formula & symmetry & theory & ionization energy [eV] \\
\hline
(110) HfCoSr₂O₆ surface & No. 225 & ML-r2SCAN+U & 6.05 \\
(100) ordered Sn₀.₂₅Ge₀.₅Si₀.₂₅ surface & No. 122 & ML-r2SCAN & 4.83 \\